# Approximate values from a learned model

Compound & Method & Interface energy [J/m²] \\
\hline
RhSn2/CdZnTe2(001) metal-semiconductor junction & ML-r2SCAN & 0.77 \\